formula	space group	system	method	remark	result
NbAg3Te4	P-43m	-	ML-DD-r2SCANH with spin-orbit coupling	-	estimated band gap 1.74 eV
steedeite (Mn2NaH2Si3BO11)	-	-	ML-r2SCAN	-	mean electron effective mass 0.51 m_e
Na4Mg24Ti3O35	Amm2	-	ML-HSE06	-	estimated band gap 3.05 eV
ZnB2O6FN	R3	-	ML-r2SCAN+U+rVV10	-	shear modulus 19.0 GPa
SnFeTiP3O12	R3c	for T = 300 K	ML-r2SCAN+U	-	isotopically pure lattice thermal conductivity 2.81 W/(m K)
TlPt(SO4)2	C2/m	-	ML-HSE06	-	electronic permittivity 3.19
monoclinic Gd3BiO3(20-1)/orthorhombic PtGeSe(010)	-	-	ML-r2SCAN+rVV10	this method failed a lab check	work of separation 1.39 J/m²
RhGaHgO4	Imma	for T = 300 K	ML-r2SCAN+U	-	isotopically pure lattice thermal conductivity 5.1 W/(m K)